Estimated by a model fitted to DFT

estimated r2SCAN+rVV10 predicts that the TaMoN(001) [P4/nmm]/V(100) [Im-3m] interface has a work of separation of 4.44 J/m².